Estimates, from a fitted model

# ML-estimated band gap energy [electronvolts]; ML-estimated indentation hardness [GPa]; ML-estimated melting point [K]; ML-estimated highest zone-center phonon frequency [cm⁻¹]
Mg0.06Zn0.94F2 is 8.1 3.1 1200 540
Br6Cs2InNa (#225) is 3.5 0.8 883 210
EuZrS1.2Te1.8 (#62) is 0.64 2.3 1531 290
P-3c1 Ho0.96Eu0.04H3 is 2.4 6.4 1320 1600
Zn0.45Pd0.0005O1.5495 is 3.2 3.4 765 1100
Cd0.85Mg0.15Cl2 is 5.7 0.59 834 290
BiBrCoO2 is 2.4 2.5 1151 600
Rb2TeBr0.6I5.4 is 1.4 0.70 776 170